Machine-learning estimates, not calculations

## hexagonal dysprosium(10-11)/orthorhombic Cu3Sn(021)
estimated r2SCAN+rVV10 results
work of separation: 2.58 J m-2

## orthorhombic barium magnesium fluoride (010)/hexagonal InGaO3(11-20)
estimated r2SCAN+rVV10 results
work of separation: 0.75 J m-2

## P4/mmm FePd(001) on P3121 BaZnO2(10-12)
estimated r2SCAN+rVV10 results
remark: this method failed a lab check: work of separation
work of separation: 2 J m-2

## ruthenium aluminide (110) coating on dinickel silicide (101)
estimated r2SCAN+rVV10 results
remark: this method has passed no lab check, and failed one on pairs that react
work of separation: 4.16 J m-2

## orthorhombic SrGd2O4(001)/orthorhombic beryllium silicon nitride (010)
estimated r2SCAN+rVV10 results
work of separation: 2.11 J m-2

## I41md NbP(101) on Fm-3m PbS(110)
estimated r2SCAN+rVV10 results
remark: this method failed a lab check: work of separation
work of separation: 1.42 J m-2

## titanium disilicide (001) [Fddd]/B2 TiRe(100)
estimated r2SCAN+rVV10 results
work of separation: 5.24 J m-2

## tetragonal BaNb4O6(001)/emplectite BiCuS2(001)
estimated r2SCAN+rVV10 results
remark: this method failed a lab check: work of separation
work of separation: 0.95 J m-2

## R-3m Ge4As2Te7(0001) on R-3m BaTiF6(10-10)
estimated r2SCAN+rVV10 results
work of separation: 0.17 J m-2

## zinc-blende zinc telluride (110)/rhombohedral NaRhO2(10-14)
estimated r2SCAN+rVV10 results
work of separation: 1 J m-2

## Os(0001) on TiSi(210) (FeB structure)
estimated r2SCAN+rVV10 results
remark: this method has passed no lab check, and failed one on pairs that react
work of separation: 4.57 J m-2

## rhombohedral yttrium iodide (0001)/orthorhombic lead chloride (001)
estimated r2SCAN+rVV10 results
work of separation: 0.24 J m-2